Machine-learning estimates for known or invented materials (not simulated directly).

At the ML-r²SCAN level, SrIr$_2$Ge$_2$ (strontium iridium germanide) (space group I4/mmm) shows a largest phonon DOS gap of 33 cm^-1.

At the ML-r2SCAN+U level, Ta9MoO25 (space group C2) shows a largest phonon DOS gap of 52 cm^-1.

At the ML-r²SCAN level, ordered GaSb$_{0.25}$P$_{0.75}$ (space group C222) shows a largest phonon DOS gap of 42 cm^-1.

At the ML-r2SCAN+rVV10 level, AuMgInTe$_3$ (gold magnesium indium telluride) (space group Cm) shows a largest phonon DOS gap of 47 cm^-1.

At the ML-r2SCAN+U level, Ba$_2$CrPtO$_6$ (barium chromium platinum oxide) (space group Cm) shows a largest phonon DOS gap of 57 cm^-1.

At the ML-r²SCAN level, Sr$_2$Nb$_2$InF$_{17}$ (strontium niobium indium fluoride) (space group Pnma) shows a largest phonon DOS gap of 51 cm^-1.

According to ML-r²SCAN, BaLaScO$_4$ (barium lanthanum scandium oxide) (space group P2$_1$2$_1$2$_1$) has a largest phonon DOS gap of 31 cm^-1.

According to ML-r²SCAN, magnesium germanium nitride (space group R3) has a largest phonon DOS gap of 52 cm^-1.

At the ML-r2SCAN+rVV10 level, BiSbSe$_4$ (space group C2/m) shows a largest phonon DOS gap of 0 cm^-1.

At the ML-r²SCAN level, BeGaPO (space group P6$_3$mc) shows a largest phonon DOS gap of 97 cm^-1.

According to ML-r2SCAN+rVV10, CdMnTe$_2$ (cadmium manganese telluride) (space group P$\bar{4}$m2) has a largest phonon DOS gap of 19 cm^-1.

At the ML-r2SCAN+rVV10 level, C$_{16}$H$_{30}$NiO$_6$ (space group P$\bar{1}$) shows a largest phonon DOS gap of 1213 cm^-1.

According to ML-r²SCAN, Ca$_2$RuIrO$_6$ (calcium ruthenium iridium oxide) (space group R$\bar{3}$m) has a largest phonon DOS gap of 28 cm^-1.

According to ML-r2SCAN+rVV10, Rb$_3$Ce$_2$YS$_6$ (rubidium cerium yttrium sulfide) (space group C2/m) has a largest phonon DOS gap of 13 cm^-1.

According to ML-r²SCAN, Cr2TiF6 (space group Pnnm) has a largest phonon DOS gap of 8 cm^-1.

At the ML-r²SCAN level, GaRhO$_3$ (gallium rhodium oxide) (space group Pnma) shows a largest phonon DOS gap of 13 cm^-1.

According to ML-r²SCAN, strontium hexafluorotitanate (space group P$\bar{1}$) has a largest phonon DOS gap of 56 cm^-1.

At the ML-r²SCAN level, Be$_2$MnGe$_3$S$_8$ (space group R$\bar{3}$m) shows a largest phonon DOS gap of 57 cm^-1.

According to ML-r2SCAN+rVV10, Sr$_3$SeS$_2$ (space group P$\bar{3}$m1) has a largest phonon DOS gap of 2 cm^-1.

At the ML-r²SCAN level, Sc$_2$AlCd$_3$Pt$_2$Au (space group Ima2) shows a largest phonon DOS gap of 30 cm^-1.

At the ML-r2SCAN+rVV10 level, TeO7 (space group P21/c) shows a largest phonon DOS gap of 445 cm^-1.

According to ML-r²SCAN, ThMg$_2$ intermetallic (space group P6/mmm) has a largest phonon DOS gap of 25 cm^-1.

At the ML-r²SCAN level, AuC$_{12}$F$_{23}$ (space group P1) shows a largest phonon DOS gap of 217 cm^-1.

According to ML-r²SCAN, ZnAl2Se4 (space group C2/m) has a largest phonon DOS gap of 30 cm^-1.

According to ML-r²SCAN, BaTaF7 (space group P21/m, No. 11) has a largest phonon DOS gap of 58 cm^-1.

At the ML-r²SCAN level, Y$_2$VTe$_4$ (yttrium vanadium telluride) (space group C2/m) shows a largest phonon DOS gap of 6 cm^-1.

At the ML-r2SCAN+U level, Rb2MnF6 (space group P63mc) shows a largest phonon DOS gap of 181 cm^-1.

According to ML-r2SCAN+U, SrZrRh2O6 (space group Cmmm) has a largest phonon DOS gap of 10 cm^-1.

At the ML-r²SCAN level, Sc$_6$S (scandium sulfide) (space group P$\bar{1}$) shows a largest phonon DOS gap of 10 cm^-1.

According to ML-r²SCAN, YZn$_2$Ge$_2$ (yttrium zinc germanide) (space group I4/mmm) has a largest phonon DOS gap of 10 cm^-1.

According to ML-r²SCAN, SmZn$_3$W$_2$N$_7$ (samarium zinc tungsten nitride) (space group Pmn2$_1$) has a largest phonon DOS gap of 142 cm^-1.

At the ML-r2SCAN+U level, MnY4O8 (space group C2/m, No. 12) shows a largest phonon DOS gap of 0 cm^-1.